{"formula": "Mg2BeS3", "sg": "Cc", "xc": "ML-r²SCAN", "wavenumber of the most intense infrared band [cm^-1]": 432}